Estimated by a model fitted to DFT

When tetragonal TaAs(103) on top of D8m W5Si3(100) is calculated with ML-estimated r2SCAN+rVV10, the work of separation is 2.3 J/m².